Approximate values from a learned model for possibly hypothetical materials (not first-principles results):

BaLi2SnSe2S2 (C2) (at 300 K) was studied in ML-r²SCAN+rVV10, where its median MFP of heat-carrying phonons equals 24.8 nm.
YCdO2Cl (P2_1/m) (at 300 K) was studied in ML-r²SCAN+rVV10, where its median MFP of heat-carrying phonons equals 13.2 nm.
Zn2Ag4Hg2I5Cl9 (P1) (at 300 K) was studied in ML-DFT (r2SCAN), where its median MFP of heat-carrying phonons equals 10.2 nm.
Within ML-r²SCAN+rVV10, Ba7CoMo3Se9S5 (P4_1) (at 300 K) is found to have a median MFP of heat-carrying phonons of 25.3 nm.